{"compound": "Ga16H22O2", "space_group": "P-1", "method": "ML-r²SCAN+rVV10", "hole DOS effective mass [m_e]": 2.74}
{"compound": "C8H14ClN3O4S", "space_group": "P2_1", "method": "ML-r2SCAN", "hole DOS effective mass [m_e]": 9.1}
{"compound": "BFeOS2", "space_group": "P-3m1", "method": "ML-r2SCAN", "hole DOS effective mass [m_e]": 2.29}
{"compound": "HfO12P4", "space_group": "Pbcn", "method": "ML-r2SCAN", "hole DOS effective mass [m_e]": 11.5}
{"compound": "NO2SnTa", "space_group": "P-1", "method": "ML-r2SCAN", "hole DOS effective mass [m_e]": 1.49}
{"compound": "CuF6Pd2", "space_group": "P2_1/c", "method": "ML-r2SCAN", "hole DOS effective mass [m_e]": 8.1}
{"compound": "INNd2O", "space_group": "I-4m2", "method": "ML-r²SCAN+rVV10", "hole DOS effective mass [m_e]": 5.3}
{"compound": "FeSnHC4O4F9", "space_group": "P2/c", "method": "ML-r²SCAN+U", "hole DOS effective mass [m_e]": 19.5}
{"compound": "GeNa3O3", "space_group": "P2_1/c", "method": "ML-r²SCAN+rVV10", "hole DOS effective mass [m_e]": 7.0}
{"compound": "C18H16O4Mo2", "space_group": "P-1", "method": "ML-r²SCAN+rVV10", "hole DOS effective mass [m_e]": 11.7}
{"compound": "K2ZnGe2O6", "space_group": "C2221", "method": "ML-r2SCAN", "hole DOS effective mass [m_e]": 6.7}
{"compound": "Th2HfTe6", "space_group": "R-3", "method": "ML-r2SCAN", "hole DOS effective mass [m_e]": 1.95}